interface of AlAsSb (25% Sb) with ZnSTe (75% Te), pseudomorphic on GaAs(001); ML-HSE06+SOC (remark: this method failed a lab check); valence band offset ΔE_v (positive if lower in ZnS0.25Te0.75): -0.01 eV
GaSb/GaAs0.375Sb0.625 on InP(001); ML-HSE06+SOC (remark: this method failed a lab check); valence band offset ΔE_v (positive if lower in GaAs0.375Sb0.625): 0.33 eV